Surrogate-model predictions for possibly hypothetical materials (not simulated directly)

ML-RPBE gives the Al2BeGe2O8(211) surface (I41/acd) an adsorption energy of CO by RPBE of -0.81 eV.